Estimates, from a fitted model

Caption: Gd2.95Dy0.05WO6Cl3 unit cell. ML-estimated bandgap: 3.38 electron volts.
Caption: Rb5BiF8 unit cell. ML-estimated average atomic volume: 21.9 Å³ per atom.
Caption: Lu1.2Y0.8O3 (lutetium yttrium oxide) unit cell. ML-estimated thermal conductivity k: 7.2 W/(m K).
Caption: CaB3 (calcium boride) [C2/m] unit cell. ML-estimated bandgap: 2.99 electron volts.
Caption: intermetallic In4Ca unit cell. ML-estimated formation enthalpy: -0.39 eV/atom.
Caption: Pr3MoO6Cl3 unit cell. ML-estimated bandgap: 3.36 electron volts.
Caption: RbH11C12Br2N14 unit cell. ML-estimated average atomic volume: 12.86 Å³ per atom.
Caption: CeGa2Ge2 unit cell. ML-estimated Debye temperature: 220 K.
Caption: CeHf3B (cerium hafnium boride) unit cell. ML-estimated bulk modulus B: 117 GPa.
Caption: intermetallic Ta5Ti unit cell. ML-estimated hardness: 2.1 GPa.
Caption: CeMnIn5 unit cell. ML-estimated C44: 39.6 gigapascals.
Caption: CsAl5Cd4Se12 (cesium aluminum cadmium selenide) unit cell. ML-estimated bandgap: 2.61 electron volts.
Caption: IrSiO4 (space group P21/c) unit cell. ML-estimated formation enthalpy: -1.88 eV/atom.
Caption: MgH8I2O4 unit cell. ML-estimated formation enthalpy: -1.19 eV/atom.
Caption: ZnCaP2O7 unit cell. ML-estimated bandgap: 6.67 electron volts.
Caption: Rb3PrI6 (rubidium praseodymium iodide) unit cell. ML-estimated bandgap: 3.15 electron volts.